Estimated by a model fitted to DFT

I4/mmm In(101) on P4/mmm TaRu(101) was studied in estimated r²SCAN+rVV10, where its work of separation (WoS) equals 2.7 J m-2.

the AlPO4 (10−12) (berlinite structure)/Nb (110) interface was studied in estimated r²SCAN+rVV10 (remark: this method failed a lab check: a work of adhesion's change between two substrates), where its interfacial cleavage energy equals 2 J m-2.

Within estimated r²SCAN+rVV10, BaAg2 (011) [Imma] covered by Sc2C (0001) [P-3m1] is found to have a work of separation (WoS) of 1.5 J m-2.

Fm-3m Ag(100) on Cmc21 Rb2Se3(110) was studied in estimated r²SCAN+rVV10 (remark: this method failed a lab check: work of separation), where its work of separation (WoS) equals 0.7 J m-2.

Within estimated r²SCAN+rVV10, Mo2B (001) [I4/mcm] covered by NiSb (10-10) [P63/mmc] is found to have a work of separation (WoS) of 2.7 J m-2.

I4/m Nb21S8(110) on Fm-3m Al(110) was studied in estimated r²SCAN+rVV10, where its work of separation (WoS) equals 3.9 J m-2.

Within estimated r²SCAN+rVV10, Nd2O2S (0001) [P-3m1] covered by YSi (111) [Cmcm] (remark: this method failed a lab check: work of separation) is found to have a work of separation (WoS) of 1.1 J m-2.

Within estimated r²SCAN+rVV10, F-43m GaP(110) on Fm-3m CaTe(100) is found to have a work of separation (WoS) of 0.3 J m-2.

TiTc (110) [Pm-3m] covered by Yb (110) [Fm-3m] was studied in estimated r²SCAN+rVV10, where its work of separation (WoS) equals 2.1 J m-2.

Within estimated r²SCAN+rVV10, Rb2S3 (010) [Cmc21] covered by AlB2 (0001) [P6/mmm] (remark: this method failed a lab check: work of separation) is found to have a work of separation (WoS) of 1.6 J m-2.

MgAl2C2 (0001) [P-3m1] covered by TiSe (10-10) [P63/mmc] was studied in estimated r²SCAN+rVV10 (remark: this method failed a lab check: work of separation), where its work of separation (WoS) equals 0.5 J m-2.

Within estimated r²SCAN+rVV10, P4/mmm NbIr(110) on P63/mmc TaS2(0001) is found to have a work of separation (WoS) of 2.6 J m-2.

the Ti2N (110) (anti-rutile structure)/TiN (001) interface was studied in estimated r²SCAN+rVV10 (remark: this method has passed no lab check, and failed one on pairs that react), where its interfacial cleavage energy equals 2.2 J m-2.

Bi2S3 (100) [Pnma] covered by InS (100) [Pnnm] was studied in estimated r²SCAN+rVV10, where its work of separation (WoS) equals 0.3 J m-2.

F-43m NiMnSb(100) on P43212 ZnP2(001) was studied in estimated r²SCAN+rVV10 (remark: this method failed a lab check: work of separation), where its work of separation (WoS) equals 1.8 J m-2.

Within estimated r²SCAN+rVV10, IrGe (001) [Pnma] covered by Pd (100) [Fm-3m] is found to have a work of separation (WoS) of 3.6 J m-2.

Within estimated r²SCAN+rVV10, WC (10-10) [P-6m2] covered by YZn (110) [Pm-3m] is found to have a work of separation (WoS) of 3.5 J m-2.

Within estimated r²SCAN+rVV10, Ge2As2Te5 (0001) [P-3m1] covered by LaCu2 (10-11) [P6/mmm] (remark: this method failed a lab check: work of separation) is found to have a work of separation (WoS) of 1.4 J m-2.

Within estimated r²SCAN+rVV10, La2BiO2 (103) [I4/mmm] covered by TaB (010) [Cmcm] is found to have a work of separation (WoS) of 2.6 J m-2.

Within estimated r²SCAN+rVV10, Mg2GeO4 (111) [Fd-3m] covered by ThRh3 (110) [Pm-3m] (remark: this method failed a lab check: work of separation) is found to have a work of separation (WoS) of 2.3 J m-2.

the LiF (001) (rock salt structure)/Cu3Au (111) interface was studied in estimated r²SCAN+rVV10 (remark: this method failed a lab check: a work of adhesion's change between two substrates), where its interfacial cleavage energy equals 0.4 J m-2.

Within estimated r²SCAN+rVV10, the ZrO2 (001) (baddeleyite structure)/CuAu (101) interface (remark: this method failed a lab check: a work of adhesion's change between two substrates) is found to have an interfacial cleavage energy of 1.1 J m-2.

Within estimated r²SCAN+rVV10, Cu3Al (100) [Pmmn] covered by Ta2N (0001) [P-31m] is found to have a work of separation (WoS) of 4.4 J m-2.

Within estimated r²SCAN+rVV10, Ra (110) [Im-3m] covered by ZrSiS (001) [P4/nmm] is found to have a work of separation (WoS) of 1.1 J m-2.

Within estimated r²SCAN+rVV10, the ZnWO4 (010) (wolframite structure)/K (110) interface (remark: this method failed a lab check: a work of adhesion's change between two substrates) is found to have an interfacial cleavage energy of 0.8 J m-2.

P6/mmm YSi2(10-11) on P63/mmc Hf(10-11) was studied in estimated r²SCAN+rVV10, where its work of separation (WoS) equals 3.1 J m-2.

Be (0001) [P63/mmc] covered by Ca (111) [Fm-3m] was studied in estimated r²SCAN+rVV10, where its work of separation (WoS) equals 2.1 J m-2.

Within estimated r²SCAN+rVV10, P63/mmc Mg(10-11) on Im-3m Na(100) is found to have a work of separation (WoS) of 0.7 J m-2.

Within estimated r²SCAN+rVV10, AlInP2 (001) [P-4m2] [zincblende (100)] covered by LaFeO3 (100) [Pnma] is found to have a work of separation (WoS) of 0.9 J m-2.

GdTaO4 (001) [P2/c] covered by Cr5B3 (101) [I4/mcm] was studied in estimated r²SCAN+rVV10 (remark: this method failed a lab check: work of separation), where its work of separation (WoS) equals 2.3 J m-2.

Pd (110) [Fm-3m] covered by PtGe (101) [Pnma] was studied in estimated r²SCAN+rVV10, where its work of separation (WoS) equals 3.8 J m-2.

Within estimated r²SCAN+rVV10, Pm-3m Sc3InN(100) on Fm-3m NdTe(100) is found to have a work of separation (WoS) of 1.8 J m-2.